{"compound": "Zn4Ca2SiB4O14", "space_group": "C2/c, monoclinic", "method": "ML-r2SCAN+rVV10", "average electron effective mass [m₀]": 0.52}